Properties predicted by machine learning for known or invented materials (not simulated directly)

- Co12NiPd2Au3 (121) surface (P4/m, #83): ML-r2SCAN meta-GGA work function 4.9 eV